Approximate values from a learned model for materials that may not exist

Ag3Co2F7 (No. 5) by ML-r2SCAN+U and HSE06 => max. thickness-shear k² 3.7 %
Sr2MgCu2 (No. 71) by ML-r2SCAN => ε_1 at 633 nm -10.8